Compound  Functional  Remark  Result
interface of SrSnxTi1−xO3 (x = 0.75) with La0.5Y0.5Sc0.75In0.25O3 on SrTiO3(001)  an ML model of a dielectric-dependent hybrid with spin–orbit coupling  this method failed a lab check  ΔEv (SrSn0.75Ti0.25O3 relative to La0.5Y0.5Sc0.75In0.25O3) -0.48 eV
interface of β-Ga2O3 with β-Al1.25In0.5Ga0.25O3 on β-Ga2O3(010)  an ML model of a dielectric-dependent hybrid with spin–orbit coupling  this method failed a lab check  ΔEv (β-Ga2O3 relative to β-Al1.25In0.5Ga0.25O3) 0.14 eV
interface of β-AlGaO3 with β-(AlxGa1−x)2O3 (x = 0.375) on β-Ga2O3(001)  an ML model of a dielectric-dependent hybrid with spin–orbit coupling  this method failed a lab check  ΔEv (β-AlGaO3 relative to β-Al0.75Ga1.25O3) -0.05 eV
interface of KTaO3 with LaScO3 on LSAT(001)  an ML model of a dielectric-dependent hybrid with spin–orbit coupling  this method failed a lab check  ΔEv (KTaO3 relative to LaScO3) -0.35 eV
interface of SrxPb1−xSnO3 (x = 0.5) with PbHfO3 on KNbO3(001)  an ML model of a dielectric-dependent hybrid with spin–orbit coupling  this method failed a lab check  ΔEv (Sr0.5Pb0.5SnO3 relative to PbHfO3) -0.19 eV
interface of LaxY1−xInO3 (x = 0.5) with SrHfO3 on SrHfO3(001)  an ML model of a dielectric-dependent hybrid with spin–orbit coupling  this method failed a lab check  ΔEv (La0.5Y0.5InO3 relative to SrHfO3) 0.66 eV
interface of BaxSr1−xTiO3 (x = 0.5) with BaTiO3 on La0.5Bi0.5ScO3(001)  an ML model of a dielectric-dependent hybrid with spin–orbit coupling  this method failed a lab check  ΔEv (Ba0.5Sr0.5TiO3 relative to BaTiO3) 0.05 eV
interface of β-(InxGa1−x)2O3 (x = 0.125) with β-Al1.25In0.25Ga0.5O3 on β-Ga2O3(−201)  an ML model of a dielectric-dependent hybrid with spin–orbit coupling  this method failed a lab check  ΔEv (β-In0.25Ga1.75O3 relative to β-Al1.25In0.25Ga0.5O3) 0.28 eV
interface of CaSnO3 with NaTaxSb1−xO3 (x = 0.5) on CaZr0.25Hf0.75O3(001)  an ML model of a dielectric-dependent hybrid with spin–orbit coupling  this method failed a lab check  ΔEv (CaSnO3 relative to NaTa0.5Sb0.5O3) -0.25 eV
interface of KNbO3 with LaGaxSc1−xO3 (x = 0.75) on KTaO3(001)  an ML model of a dielectric-dependent hybrid with spin–orbit coupling  this method failed a lab check  ΔEv (KNbO3 relative to LaGa0.75Sc0.25O3) 0.11 eV
interface of β-Al1.25In0.5Ga0.25O3 with β-(AlxGa1−x)2O3 (x = 0.25) on β-Al1.5In0.25Ga0.25O3(010)  an ML model of a dielectric-dependent hybrid with spin–orbit coupling  this method failed a lab check  ΔEv (β-Al1.25In0.5Ga0.25O3 relative to β-Al0.5Ga1.5O3) -0.17 eV
NaTa0.25Nb0.75O3/NaTaO3 on SrTiO3(001)  an ML model of a dielectric-dependent hybrid with spin–orbit coupling  this method failed a lab check  ΔEv (NaTa0.25Nb0.75O3 relative to NaTaO3) 0.23 eV
interface of β-(AlxGa1−x)2O3 (x = 0.625) with β-Ga2O3 on β-Al0.75In0.5Ga0.75O3(−201)  an ML model of a dielectric-dependent hybrid with spin–orbit coupling  this method failed a lab check  ΔEv (β-Al1.25Ga0.75O3 relative to β-Ga2O3) -0.24 eV
interface of K0.5Ag0.5Ta0.5Nb0.5O3 with CaTixGe1−xO3 (x = 0.75) on K0.5Ag0.5TaO3(001)  an ML model of a dielectric-dependent hybrid with spin–orbit coupling  this method failed a lab check  ΔEv (K0.5Ag0.5Ta0.5Nb0.5O3 relative to CaTi0.75Ge0.25O3) 0.28 eV
interface of KTaxNb1−xO3 (x = 0.75) with KTaxNb1−xO3 (x = 0.25) on K0.5Ag0.5SbO3(001)  an ML model of a dielectric-dependent hybrid with spin–orbit coupling  this method failed a lab check  ΔEv (KTa0.75Nb0.25O3 relative to KTa0.25Nb0.75O3) -0.09 eV
interface of β-(AlxGa1−x)2O3 (x = 0.25) with β-Al1.25In0.5Ga0.25O3 on β-AlIn0.25Ga0.75O3(−201)  an ML model of a dielectric-dependent hybrid with spin–orbit coupling  this method failed a lab check  ΔEv (β-Al0.5Ga1.5O3 relative to β-Al1.25In0.5Ga0.25O3) -0.15 eV
interface of β-AlGaO3 with β-AlInxGa1−xO3 (x = 0.5) on β-Al1.5In0.5O3(010)  an ML model of a dielectric-dependent hybrid with spin–orbit coupling  this method failed a lab check  ΔEv (β-AlGaO3 relative to β-AlIn0.5Ga0.5O3) 0.04 eV
interface of β-(AlxGa1−x)2O3 (x = 0.625) with β-(AlxGa1−x)2O3 (x = 0.25) on β-Al0.75Ga1.25O3(001)  an ML model of a dielectric-dependent hybrid with spin–orbit coupling  this method failed a lab check  ΔEv (β-Al1.25Ga0.75O3 relative to β-Al0.5Ga1.5O3) -0.21 eV
interface of NaNbO3 with YxBi1−xScO3 (x = 0.5) on GdScO3(001)  an ML model of a dielectric-dependent hybrid with spin–orbit coupling  this method failed a lab check  ΔEv (NaNbO3 relative to Y0.5Bi0.5ScO3) -0.84 eV
PbHfO3/La0.5Y0.5Sc0.5Lu0.5O3 on LaScO3(001)  an ML model of a dielectric-dependent hybrid with spin–orbit coupling  this method failed a lab check  ΔEv (PbHfO3 relative to La0.5Y0.5Sc0.5Lu0.5O3) 0.47 eV
interface of BaxSr1−xTiO3 (x = 0.5) with BaxCa1−xTiO3 (x = 0.5) on Sr0.5Pb0.5Zr0.25Sn0.75O3(001)  an ML model of a dielectric-dependent hybrid with spin–orbit coupling  this method failed a lab check  ΔEv (Ba0.5Sr0.5TiO3 relative to Ba0.5Ca0.5TiO3) 0.11 eV
interface of AgNbO3 with La0.5Bi0.5Sc0.5In0.5O3 on LaScO3(001)  an ML model of a dielectric-dependent hybrid with spin–orbit coupling  this method failed a lab check  ΔEv (AgNbO3 relative to La0.5Bi0.5Sc0.5In0.5O3) 0.16 eV
NaTaO3/YGaO3 on La0.5Bi0.5ScO3(001)  an ML model of a dielectric-dependent hybrid with spin–orbit coupling  this method failed a lab check  ΔEv (NaTaO3 relative to YGaO3) 0.00 eV
interface of β-Al0.25In0.5Ga1.25O3 with β-AlGaO3 on β-Al0.25Ga1.75O3(001)  an ML model of a dielectric-dependent hybrid with spin–orbit coupling  this method failed a lab check  ΔEv (β-Al0.25In0.5Ga1.25O3 relative to β-AlGaO3) 0.34 eV